Q: What does ML-r2SCAN give for rhombohedral NiThB$_{2}$O$_{6}$ in R$\bar{3}$, No. 148?
A: The static dielectric constant ε$_{0}$ is 13.